Estimates from a network trained on simulations for real and hypothetical materials (not simulated directly)

With ML-r2SCAN, we obtain for Ti2GaW2N5 (P4/nmm) a predicted band gap of 0.0 eV.